Surrogate-model predictions

{"compound": "tetragonal W₅Si₃(101) on hexagonal Be(10-11)", "method": "ML-estimated r2SCAN+rVV10", "work of separation [J/m²]": 3.44}
{"compound": "tetragonal Zr₂Si(001) on cubic YN(100)", "method": "ML-estimated r2SCAN+rVV10", "remark": "this method failed a lab check: work of separation", "work of separation [J/m²]": 2.42}
{"compound": "trigonal Ta₂C(0001) on orthorhombic Cr₃C₂(001)", "method": "ML-estimated r2SCAN+rVV10", "work of separation [J/m²]": 5.35}
{"compound": "tetragonal TiAl₃(101) on cubic YZn(100)", "method": "ML-estimated r2SCAN+rVV10", "work of separation [J/m²]": 3.19}
{"compound": "hexagonal AlB₂(10-11) on cubic SrMg(110)", "method": "ML-estimated r2SCAN+rVV10", "work of separation [J/m²]": 1.75}
{"compound": "hexagonal Zr₅Ge₃(10-10) on tetragonal Ga₂AsP(100) [zincblende (110)]", "method": "ML-estimated r2SCAN+rVV10", "remark": "this method failed a lab check: work of separation", "work of separation [J/m²]": 2.6}
{"compound": "Sr(001) on a ReB₂(11−20) (rhenium diboride structure) substrate", "method": "ML-estimated r2SCAN+rVV10", "remark": "this method has passed no lab check, and failed one on pairs that react", "work of separation [J/m²]": 2.33}
{"compound": "Pnna GeAsSe(001) on P4/nmm BiOF(001)", "method": "ML-estimated r2SCAN+rVV10", "work of separation [J/m²]": 0.31}